Crystal, Space group, System, Functional, Remark, Result
Ag2MgSnSe4, I-42m, (001) surface, ML-RPBE, -, adsorption energy of OH calculated with the RPBE functional 1.3 eV
rhombohedral Ca4Po3TiO12, No. 148, -, ML-r2SCAN meta-GGA, -, bulk elastic modulus 99 GPa
YScO3 (001)/hexagonal CdS (10-10) interface, -, -, ML-r2SCAN+rVV10 with HSE06 band edges, -, valence band offset E_v(YScO3) − E_v(CdS) -0.9 eV
tetragonal ZrRhGa5, No. 123, -, ML-r2SCAN meta-GGA, -, plasma energy 5.5 eV
tetragonal ordered ZnTe0.6Se0.4, No. 119, (001) surface plane, ML-r2SCAN meta-GGA, -, surface energy per unit area 0.5 J/m2
Ca3Ga3Ge2TaO14, P321, interstitial Mg, "an ML model of the study of a defect (r2SCAN, against HSE06's band edges)", further charges may be stable, "defect formation energy E_f (E_F at midgap, most favorable chemical potentials) 0.7 eV"
"SrSn0.25Ti0.75O3/SrGeO3, pseudomorphic on SrSnO3(001)", -, -, an ML model of a dielectric-dependent hybrid+SOC, this method failed a lab check, valence band offset E_v(SrSn0.25Ti0.75O3) − E_v(SrGeO3) -0.2 eV
rhombohedral CaAgSF, No. 166, vacancy on the F sublattice, ML-r2SCAN with HSE06 band edges, further charges may be stable, charge-state transition level (0/-) referenced to the VBM 2.8 eV
"P6/mmm TaB2(0001) on P63/mmc BN(0001), fit 2", -, -, ML-r2SCAN+rVV10, this method failed a lab check, W_sep 0.6 J/m2
Sr3Ni2As4, C2/m, -, ML-r2SCAN meta-GGA, -, enthalpy of formation -0.9 eV/atom
tetragonal SrAl3Zn2W, No. 119, -, ML-r2SCAN meta-GGA, -, plasma energy 3.4 eV
La8RhPd2, Pmm2, -, ML-r2SCAN meta-GGA, -, predicted energy band gap 0.0 eV
rhombohedral Ca2SrWO6, No. 148, "neutral vacancy on the O sublattice, O-rich regime", ML-r2SCAN meta-GGA, -, ΔE_f 6.1 eV
trigonal RbInW2O8, No. 164, (10-10) surface plane, ML-r2SCAN meta-GGA, -, surface energy per unit area 0.5 J/m2
Na2CrTe2, Pnnm, "Te on Cr's site, in the growth that favours it most", ML-r2SCAN+rVV10 with HSE06 band edges, further charges may be stable, energy of defect formation with the Fermi level at the gap centre 1.5 eV
trigonal NaMn2AlTlF10, No. 156, (0001) surface plane, ML-r2SCAN+U, -, surface energy per unit area 0.4 J/m2
orthorhombic RaSrWO5, No. 62, "W vacancy migration, ion charge: 3, path: the easiest", ML-r2SCAN on a learned potential's paths, -, migration energy ΔE_m 2.5 eV
tetragonal Al2GaBAs4, No. 82, -, ML-HSE06 hybrid DFT, -, enthalpy of formation -0.4 eV/atom
a-Ge23Te31Se46 (at.%), -, -, ML-r2SCAN+rVV10, a learned potential made the glass, Young's modulus (Y) 16 GPa
tetragonal MnCa, No. 123, "Mn–Ca exchange defect, charge: 0", ML-r2SCAN meta-GGA, -, formation energy of a close antisite pair 2.0 eV
a-Ge10Si27Sb23Te24Se16 (at.%), -, -, ML-HSE06 hybrid DFT, a learned potential made the glass, predicted band gap excluding tail states 1.5 eV
PtGa2 on BeTe(110), -, -, ML-r2SCAN meta-GGA, -, areal energy density of the interface 0.9 J/m2
"MgS0.8125Te0.1875/InAs, pseudomorphic on InAs0.5625P0.4375(110)", -, -, ML-HSE06+SOC, this method failed a lab check, conduction band offset E_c(InAs) − E_c(MgS0.8125Te0.1875) -1.2 eV
C13H9Sr2N3O4, Pc, -, ML-r2SCAN+rVV10, -, CBM effective mass 6 m_e
Pa-3 PtAs2(100) on Pnma Ca2SiO4(100), -, -, ML-r2SCAN+rVV10 with HSE06 band edges, -, valence band offset E_v(PtAs2) − E_v(Ca2SiO4) 2.4 eV
Eu2OsH6, Fm-3m, "(111) surface, from the bulk band edges", ML-r2SCAN+rVV10, -, ionisation energy 2.4 eV
hexagonal TiC2, No. 191, -, ML-DFT (PBEsol), -, bulk resistivity at room temperature 12 uOhm cm
In0.8125Ga0.1875P/Al0.875Ga0.125As0.0625Sb0.9375 on In0.625Al0.375As(001), -, -, ML-HSE06+SOC, this method failed a lab check, conduction band offset E_c(Al0.875Ga0.125As0.0625Sb0.9375) − E_c(In0.8125Ga0.1875P) 0.7 eV
In2Si3GePd14, P-1, (110) surface, ML-r2SCAN meta-GGA, -, surface energy per unit area 1.4 J/m2
C18H32CdN6O8, C2, -, ML-HSE06 hybrid DFT, -, enthalpy of formation -0.4 eV/atom
a-(SiO2)0.726(Li2O)0.172(Al2O3)0.102, -, -, ML-r2SCAN meta-GGA, a learned potential made the glass, static relative permittivity 5.5
4H-SiC–a-Ta0.8Si0.2O2.4 interface, -, -, ML-r2SCAN with hybrid band edges, a learned potential made the glass; this method failed a lab check, electron tunneling barrier 0.5 eV